Within ML-r²SCAN+rVV10 with HSE06 band edges, monolayer WSSe (S side down) on Zn(0001) (remark: this method failed a lab check) is found to have an electron barrier of 0.37 eV.
Within ML-r²SCAN+rVV10 with HSE06 band edges, ZrSe₂ monolayer in contact with TiSe₂ (remark: this method failed a lab check) is found to have an electron barrier of 0.54 eV.
Within ML-r²SCAN+rVV10 with HSE06 band edges, PtSe₂ monolayer in contact with Os(0001) (remark: this method failed a lab check) is found to have an electron barrier of 1.14 eV.
α-In₂Se₃ monolayer (octahedral In down) in contact with Sn(101) was studied in ML-r²SCAN+rVV10 with HSE06 band edges (remark: this method failed a lab check), where its electron barrier equals -0.46 eV.